Note: every value here is a machine-learned estimate of the named method's result; none was calculated or measured. Some random noise has been added.

The entry for Ga (010) in contact with corundum-type Al2O3 (01-12) across an interface containing sulfur at an areal density of 7.2 nm^-2 (remark: not checked against measurements) records the ML-r2SCAN relaxed work of separation (cost per unit area of detaching the film, with the impurity on the more favourable face) as about 0.16 J m⁻².
Entry for platinum at an interstitial site held at the vacancy-centred N2V cluster in diamond-cubic Ge (Fd-3m) (remark: all defects neutral): ML-HSE06 stepwise interstitial binding energy = about 2.8 eV.
The capture energy (drop in energy on adding one neutral interstitial to the neutral cluster) obtained with ML-HSE06 for the Zn_i defect added to the dopant-decorated vacancy AsV in diamond cubic Si is 5.3 eV.
Checked the ML-r2SCAN dopant segregation energy (positive if the dopant prefers the semiconductor interior to every interface site) for a substitutional beryllium atom sitting between the Mo3Ga (relaxed from COD 4003990) film and the Si (100) surface (remark: an idealized interface) and got -2.2 eV.
With exchange and correlation described by ML-HSE06, the binding energy of the complex (neutral defects, > 0 is attractive) for a defect pair of Mn on the Zn site and S on the Te site (Mn<sub>Zn</sub>–S<sub>Te</sub>) in ZnTe is about 0.4 eV.
In ML-r2SCAN, the relaxed work of separation (cost per unit area of detaching the film, with the impurity on the more favourable face) associated with Ni (001) on PdCoO2 (01-12) with chromium at a dose of 8.7e14 cm^-2 trapped beneath the film (remark: not checked against measurements) is 2.9 J m⁻².
With exchange and correlation described by ML-HSE06, the binding energy (positive if they attract) (between neutral defects) for W on Ge's site next to interstitial Li in diamond-cubic Ge (Fd-3m) is 1.2 eV.
We consider aluminum at an interstitial site at the buried interface of ScGe-covered Ge (111) (remark: an idealized interface), for which the ML-r2SCAN segregation energy (best interface site versus semiconductor bulk, negative values favour pile-up) is -1.8 eV.
The value we adopt for the ML-r2SCAN dopant segregation energy (best interface site relative to the semiconductor interior, negative if the interface is preferred) of the O_i defect sitting between the NiSi film and the SiGe (100) surface (remark: an idealized interface) is -1.94 eV.
The binding energy (positive if they attract) (between neutral defects) for a ruthenium interstitial defect next to a scandium interstitial defect in anatase O₂Ti, according to ML-HSE06, is about 0.38 eV.
Based on ML-HSE06, the binding energy (positive if they attract) (between neutral defects) for S on Si's site next to interstitial N in diamond cubic Si (Fd-3m) is estimated at 1.4 eV.
